ML-r2SCAN+rVV10 predicts that Sc$_2$Sn$_6$Ge$_2$I$_2$Br$_{17}$ in #160 has an energy separation between the two highest valence bands of 0.235 eV. ML-r2SCAN+rVV10 predicts that C6H14Cl3N2NaO8 in P-1 has an energy separation between the two highest valence bands of 0.028 eV. ML-r2SCAN+rVV10 gives AuCs$_3$Te$_2$ in R-3c an energy separation between the two highest valence bands of 0.000 eV. ML-r²SCAN gives AgGeTaO$_5$ in #13 an energy separation between the two highest valence bands of 0.003 eV. ML-r2SCAN+rVV10 predicts that Li$_4$Al$_3$Te$_6$I in #146 has an energy separation between the two highest valence bands of 0.074 eV. ML-r2SCAN+rVV10 gives C$_{14}$H$_{12}$Cl$_2$O$_2$ in #2 an energy separation between the two highest valence bands of 0.098 eV. ML-r²SCAN predicts that ErSnBiAs$_2$O$_{10}$ in #12 has an energy separation between the two highest valence bands of 0.240 eV. ML-r²SCAN predicts that BaYGaO4 in P-1 has an energy separation between the two highest valence bands of 0.011 eV. ML-r2SCAN+rVV10 gives C$_5$H$_{15}$Cl$_2$BrPW in #2 an energy separation between the two highest valence bands of 0.036 eV. ML-r²SCAN predicts that RbTl$_3$(SeO$_3$)$_2$ in #8 has an energy separation between the two highest valence bands of 0.442 eV. ML-r2SCAN+rVV10 gives Cd$_4$TeSe$_2$S in #121 an energy separation between the two highest valence bands of 0.001 eV. ML-r²SCAN predicts that Cs$_2$TlAlF$_6$ in #148 has an energy separation between the two highest valence bands of 1.446 eV.